Calculated results with some random noise added

formula; symmetry; system; theory; result
diamond cubic elemental silicon; -; Sb–Se complex (SbSi–SeSi); approximate HSE06 hybrid DFT; binding energy (positive if they attract) (Sb_Si(+1) + Se_Si(0) → Sb_Si–Se_Si(+1)) 0.88 eV
monoclinic hafnium(IV) oxide; P2₁/c, monoclinic; La–W complex (LaHf–WHf); approximate HSE06 hybrid DFT; binding energy (positive if they attract) (La_Hf(-1) + W_Hf(0) → La_Hf–W_Hf(-1)) 0.37 eV